# Learned estimates of DFT results for possibly hypothetical materials (not simulated directly)

interface of GaAs with Al₀.₅Ga₀.₅As₀.₈₁₂₅Sb₀.₁₈₇₅, coherently strained to (110)-oriented AlAs₀.₆₆Sb₀.₃₄ by ML-HSE06 + SOC -> predicted band gap of GaAs 0.66 eV
interface of InP with In₀.₄₃₇₅Al₀.₅₆₂₅As₀.₃₁₂₅P₀.₁₈₇₅Sb₀.₅, coherently strained to (001)-oriented In₀.₅Al₀.₅As₀.₃₇₅P₀.₆₂₅ by ML-HSE06 + SOC -> predicted band gap of InP 1.41 eV
interface of Al₀.₃₇₅In₀.₆₂₅As with Al₀.₈₁₂₅In₀.₁₈₇₅P, coherently strained to (001)-oriented GaAs by ML-HSE06 + SOC -> predicted band gap of In₀.₆₂₅Al₀.₃₇₅As 1.19 eV
interface of Ga₀.₂₅Al₀.₇₅P with Si₀.₁₅₆₂₅Ge₀.₈₁₂₅Sn₀.₀₃₁₂₅, coherently strained to (110)-oriented Ge by ML-HSE06 + SOC -> predicted band gap of Al₀.₇₅Ga₀.₂₅P 1.95 eV
Si0.96875Sn0.03125/Si0.875Sn0.125 on AlSb(110) by ML-HSE06 + SOC -> predicted band gap of Si₀.₉₆₈₇₅Sn₀.₀₃₁₂₅ 0.128 eV
interface of Si₀.₁₅₆₂₅Ge₀.₇₈₁₂₅Sn₀.₀₆₂₅ with Cd₀.₆₂₅Zn₀.₃₇₅S, coherently strained to (110)-oriented Si by ML-HSE06 + SOC -> predicted band gap of Si₀.₁₅₆₂₅Ge₀.₇₈₁₂₅Sn₀.₀₆₂₅ 0.332 eV
interface of Ga₀.₆₈₇₅In₀.₃₁₂₅As with Al₀.₂₅In₀.₇₅P, coherently strained to (110)-oriented In₀.₄₃₇₅Ga₀.₅₆₂₅As by ML-HSE06 + SOC -> predicted band gap of In₀.₃₁₂₅Ga₀.₆₈₇₅As 0.67 eV
interface of Ge with Al₀.₈₁₂₅In₀.₁₈₇₅As, coherently strained to (001)-oriented In₀.₂₁₅Ga₀.₇₈₅As by ML-HSE06 + SOC -> predicted band gap of Ge 0.57 eV
Al0.3125Ga0.6875As/Si0.40625Ge0.59375 on Ge(110) by ML-HSE06 + SOC -> predicted band gap of Al₀.₃₁₂₅Ga₀.₆₈₇₅As 1.71 eV
AlSb/In0.25Ga0.75As0.4375Sb0.5625 on GaSb(001) by ML-HSE06 + SOC -> predicted band gap of AlSb 1.46 eV
interface of InAs with In₀.₈₁₂₅Al₀.₁₈₇₅As₀.₇₅P₀.₂₅, coherently strained to (001)-oriented GaSb by ML-HSE06 + SOC -> predicted band gap of InAs 0.260 eV
In0.5625Al0.4375As0.8125P0.1875/In0.25Al0.75As on Cd0.0625Mg0.9375Se(110) by ML-HSE06 + SOC -> predicted band gap of In₀.₅₆₂₅Al₀.₄₃₇₅As₀.₈₁₂₅P₀.₁₈₇₅ 1.28 eV
InAs0.625P0.375/GaAs0.6875Sb0.3125 on GaAs(001) by ML-HSE06 + SOC -> predicted band gap of InAs₀.₆₂₅P₀.₃₇₅ 0.72 eV
interface of Ga₀.₁₈₇₅In₀.₈₁₂₅As with Ga₀.₅Al₀.₅As, coherently strained to (001)-oriented InP by ML-HSE06 + SOC -> predicted band gap of In₀.₈₁₂₅Ga₀.₁₈₇₅As 0.414 eV
InAs/Al0.5625Ga0.4375As0.3125P0.6875 on InAs0.4375P0.5625(110) by ML-HSE06 + SOC -> predicted band gap of InAs 0.344 eV
In0.875Ga0.125As/Hg0.3125Mg0.6875S on ZnSe(001) by ML-HSE06 + SOC -> predicted band gap of In₀.₈₇₅Ga₀.₁₂₅As 0.388 eV